Estimates for ideal, clean interfaces

Pm-3m LaMg (110)/Immm Nb3B4 (001) interface by estimated r2SCAN+rVV10 => W_sep 3.16 J/m²
R-3c Ti2O3 (0001)/Pm-3m HoHg (111) interface by estimated r2SCAN+rVV10 => W_sep 2.99 J/m²
P-6m2 MoP (10-10)/Pnma SrCaSi (100) interface by estimated r2SCAN+rVV10 (remark: this method failed a lab check: work of separation) => W_sep 1.6 J/m²
Pnma TiSi (210)/I4/mmm In (110) interface by estimated r2SCAN+rVV10 => W_sep 1.48 J/m²
Pm-3n Cr3Si(100) on P63/mmc Mo2GaC(10-10) by estimated r2SCAN+rVV10 => W_sep 3.31 J/m²
P63/mmc ZrNi3 (10-10)/Pm-3m TbHg (110) interface by estimated r2SCAN+rVV10 => W_sep 3.21 J/m²
Fd-3m Ge (110)/Pnma LaCrO3 (001) interface by estimated r2SCAN+rVV10 => W_sep 1.51 J/m²
P63/mmc Dy (10-11)/P6/mmm MgB2 (10-10) interface by estimated r2SCAN+rVV10 => W_sep 4.34 J/m²